Estimates from a network trained on simulations for known or invented materials (not simulated directly):

ML-r²SCAN+rVV10 with HSE06 band edges run on Fm-3m TaC(100) on P-3m1 BaMg2P2(10-11) (remark: this method failed a lab check) finished: Schottky barrier to the conduction band = 0.43 eV
ML-r²SCAN+rVV10 with HSE06 band edges run on HgIn (10-14) deposited on AlGaAs2 (112) [zincblende (110)] (remark: this method failed a lab check) finished: Schottky barrier to the conduction band = 1.08 eV
ML-r²SCAN+rVV10 with HSE06 band edges run on YGa2 (10-11) deposited on ZrGeTe4 (010) (remark: this method failed a lab check) finished: Schottky barrier to the conduction band = 0.31 eV
ML-r²SCAN+rVV10 with HSE06 band edges run on Co2Si (100) deposited on InSbS3 (001) (remark: this method failed a lab check) finished: Schottky barrier to the conduction band = 0.59 eV
ML-r²SCAN+rVV10 with HSE06 band edges run on PdCu3 (100) deposited on Cu2ZnGeSe4 (001) (remark: this method failed a lab check) finished: Schottky barrier to the conduction band = 0.15 eV
ML-r²SCAN+rVV10 with HSE06 band edges run on ZrN (100) deposited on rhombohedral Al2O3 (0001), coincidence cell 3 (remark: this method failed a lab check) finished: Schottky barrier to the conduction band = 3.04 eV
ML-r²SCAN+rVV10 with HSE06 band edges run on Pm-3m LuPd(110) on P21/c La2Si2O7(011), fit 3 (remark: this method failed a lab check) finished: Schottky barrier to the conduction band = 2.05 eV
ML-r²SCAN+rVV10 with HSE06 band edges run on Zr (10-11) deposited on Bi2Te2Se (0001) (remark: this method failed a lab check) finished: Schottky barrier to the conduction band = -0.53 eV
ML-r²SCAN+rVV10 with HSE06 band edges run on Al (110) deposited on TbVO4 (100) (remark: this method failed a lab check; 4f levels left out) finished: Schottky barrier to the conduction band = 0.32 eV
ML-r²SCAN+rVV10 with HSE06 band edges run on TaB2 (0001) deposited on KN3 (112) (remark: this method failed a lab check) finished: Schottky barrier to the conduction band = 2.22 eV
ML-r²SCAN+rVV10 with HSE06 band edges run on PtCoO2 (0001) deposited on Be2C (111) (remark: this method failed a lab check) finished: Schottky barrier to the conduction band = 1.16 eV
ML-r²SCAN+rVV10 with HSE06 band edges run on Ti (0001) deposited on Xe (111) (remark: this method failed a lab check) finished: Schottky barrier to the conduction band = 2.22 eV
ML-r²SCAN+rVV10 with HSE06 band edges run on P21/c MoO2(10-1) on P21/c ZrO2(111) (remark: this method failed a lab check) finished: Schottky barrier to the conduction band = 1.98 eV
ML-r²SCAN+rVV10 with HSE06 band edges run on Cu (100) deposited on CaTa4O11 (10-12) (remark: this method failed a lab check) finished: Schottky barrier to the conduction band = 1.42 eV
ML-r²SCAN+rVV10 with HSE06 band edges run on cubic TaN (100) deposited on LiZnP (110) (remark: this method failed a lab check) finished: Schottky barrier to the conduction band = 0.90 eV
ML-r²SCAN+rVV10 with HSE06 band edges run on P63/mmc NiSb(0001) on P42/mbc PdSe(100) (remark: this method failed a lab check) finished: Schottky barrier to the conduction band = 0.17 eV
ML-r²SCAN+rVV10 with HSE06 band edges run on ScPt (110) deposited on Bi2Al4O9 (001) (remark: this method failed a lab check) finished: Schottky barrier to the conduction band = 0.96 eV
ML-r²SCAN+rVV10 with HSE06 band edges run on CoSi2 (111) deposited on MgV2O6 (001) (remark: this method failed a lab check) finished: Schottky barrier to the conduction band = 0.60 eV
ML-r²SCAN+rVV10 with HSE06 band edges run on NiSb2 (010) deposited on Ge2ON2 (110) (remark: this method failed a lab check) finished: Schottky barrier to the conduction band = 1.88 eV
ML-r²SCAN+rVV10 with HSE06 band edges run on Pm-3m TmMg(111) on P-3m1 MgO2H2(0001) (remark: this method failed a lab check; 4f levels left out) finished: Schottky barrier to the conduction band = 0.95 eV
ML-r²SCAN+rVV10 with HSE06 band edges run on TiAlN2 (110) [rock salt (100)] deposited on RbH (100) (remark: this method failed a lab check) finished: Schottky barrier to the conduction band = 0.26 eV
ML-r²SCAN+rVV10 with HSE06 band edges run on Pm-3m ScRh3(100) on P63/mmc AgScO2(11-20) (remark: this method failed a lab check) finished: Schottky barrier to the conduction band = 1.14 eV
ML-r²SCAN+rVV10 with HSE06 band edges run on YGa2 (10-11) deposited on Lu2Si2O7 (110), coincidence cell 2 (remark: this method failed a lab check) finished: Schottky barrier to the conduction band = 1.95 eV
ML-r²SCAN+rVV10 with HSE06 band edges run on Al (111) deposited on Cr2O3 (01-12) (remark: this method failed a lab check) finished: Schottky barrier to the conduction band = 1.48 eV